monoclinic Sr4BiInI2 (space group P2/m, monoclinic) was studied in ML-r2SCAN+rVV10, where its E_coh per atom equals 3.19 eV per atom. Within ML-r2SCAN meta-GGA, cubic PdNb15 (space group Pm-3m, cubic) is found to have a Debye temperature (ΘD) of 282 K. triclinic Ce3AmSi2Ge4O18 (space group P1, triclinic) was studied in ML-r2SCAN+U shifted to the HSE06 gap, where its birefringence Δn at long wavelengths equals 0.035. cubic Ba2Au7Sr (space group Fm-3m, cubic) was studied in ML-r2SCAN meta-GGA, where its fraction of incident sunlight absorbed by an opaque specimen equals 45.9 %. Within ML-r2SCAN+U and HSE06, monoclinic BaCa3Mn3MoP6O27 (space group C2/m, monoclinic) is found to have an infrared intensity IIR of the strongest IR-active phonon of 4331 km/mol. Within ML-r2SCAN+U, monoclinic CuSn(SO4)2 (space group P21/c, monoclinic) is found to have a magnetic moment of 0.001 μB per atom. tetragonal Hf4Ir (space group I4/m, tetragonal) was studied in ML-r2SCAN meta-GGA, where its lowest plasmon excitation energy equals 17.2 eV. triclinic Ba22H28I2N4O2PtTc2 (space group P-1, triclinic) was studied in ML-r2SCAN+rVV10, where its formation energy E_f calculated with spin–orbit coupling (SOC) equals -0.80 eV per atom.